Estimates for ideal, clean interfaces

Compound; Theory; Remark; Ideal work of separation [J/m²]
ThGe(100) (Fm3̄m)/MgBe₂N₂(0001) (P3̄m1); estimated r²SCAN+rVV10; this method failed a lab check: work of separation; 0.68
Pnma Ni2Si(001) on R-3m PtCoO2(0001); estimated r²SCAN+rVV10; -; 5.72
Cd(101̄0) (P6₃/mmc)/GaAs(110) (F4̄3m); estimated r²SCAN+rVV10; this method failed a lab check: work of separation; 0.9
Pt(100) (Fm3̄m)/BaMg₂P₂(0001) (P3̄m1); estimated r²SCAN+rVV10; this method failed a lab check: work of separation; 2.75
Cu₃TaS₄(100) (P4̄3m)/ZnGeP₂(100) (I4̄2d); estimated r²SCAN+rVV10; -; 0.86
TaN(100) (Fm3̄m)/RuB₂(001) (Pmmn); estimated r²SCAN+rVV10; -; 3.27
Pt(100) (Fm3̄m)/MoO₂(101̄) (P2₁/c); estimated r²SCAN+rVV10; -; 2.02
Fm-3m Be2C(111) on P-3m1 PtS2(0001); estimated r²SCAN+rVV10; -; 0.62
VTc(111) (Pm3̄m)/YOF(011̄2) (R3̄m); estimated r²SCAN+rVV10; this method failed a lab check: work of separation; 1.34
ZrRu(111) (Pm3̄m)/Mg(101̄0) (P6₃/mmc); estimated r²SCAN+rVV10; -; 3.23
P63/m Si3N4(0001) on R-3 BiI3(0001); estimated r²SCAN+rVV10; -; 0.75
HfGe₂(010) (Cmcm)/PdAs₂(100) (Pa3̄); estimated r²SCAN+rVV10; -; 2.27
YGe₃(010) (Cmcm)/Zr₃Te(100) (I4̄); estimated r²SCAN+rVV10; -; 3.05
NaBr(100) (Fm3̄m)/CsAu(110) (Pm3̄m); estimated r²SCAN+rVV10; -; 0.32
AgAlS₂(110) (I4̄2d)/ZnSiN₂(100) (Pna2₁); estimated r²SCAN+rVV10; -; 1.44
NbAs(001) (I4₁md)/InAs(110) (F4̄3m); estimated r²SCAN+rVV10; this method failed a lab check: work of separation; 2.54
Pt(111) (Fm3̄m)/ZnS(0001)A (P6₃mc) [4H polytype]; estimated r²SCAN+rVV10; this method failed a lab check: work of separation; 2.2
Bi(0001)/TiSi₂(010) (C54 type) interface; estimated r²SCAN+rVV10; this method has passed no lab check, and failed one on pairs that react; 0.93
P6422 TaSi2(10-10) on Pbam Ru5Si3(010); estimated r²SCAN+rVV10; -; 4.67
NbAs(103) (I4₁md)/MgCu₂(100) (Fd3̄m); estimated r²SCAN+rVV10; -; 2.21
YPt₃(100) (Pm3̄m)/WSi₂(101) (I4/mmm); estimated r²SCAN+rVV10; -; 4.45
TiSe(101̄0) (P6₃/mmc)/RbI(100) (Fm3̄m); estimated r²SCAN+rVV10; this method failed a lab check: work of separation; 0.17
BiTaO₄(010) (Pnna)/LiF(100) (Fm3̄m); estimated r²SCAN+rVV10; -; 0.24
HfMo₂(111) (Fd3̄m)/MgAu(111) (Pm3̄m); estimated r²SCAN+rVV10; -; 3.17
P63mc MoN(10-10) on Fm-3m HoS(100); estimated r²SCAN+rVV10; -; 2.5
TiCoSb(110) (F4̄3m)/Sr₃GeO(100) (Pnma); estimated r²SCAN+rVV10; -; 1.33
I4/mmm Pt2Si(101) on P2/c YTaO4(010); estimated r²SCAN+rVV10; this method failed a lab check: work of separation; 0.65
Ti₂AlC(0001) (P6₃/mmc)/Cu₂CdGeS₄(010) (Pmn2₁); estimated r²SCAN+rVV10; this method failed a lab check: work of separation; 3.09
P3121 GeO2(10-10) on Pmc21 InGaN2(010) [wurtzite (10-10)]; estimated r²SCAN+rVV10; -; 2.62
AlInAs₂(001) (P4̄m2) [zincblende (100)]/CaS(100) (Fm3̄m); estimated r²SCAN+rVV10; -; 0.82
Fm-3m Ag(110) on P4/mmm SrNb4O6(001); estimated r²SCAN+rVV10; -; 1.26
ZrSi₂(001) (Cmcm)/NbP(001) (I4₁md); estimated r²SCAN+rVV10; -; 3.65